HfIr3/O-terminated diamond (110) Schottky contact
functional: ML-r2SCAN with HSE06 band edges
remark: this method failed a lab check
n-SBH: 3.61 eV

Mo3P on GaN(000-1)
functional: ML-r2SCAN with HSE06 band edges
remark: this method failed a lab check
n-SBH: 0.77 eV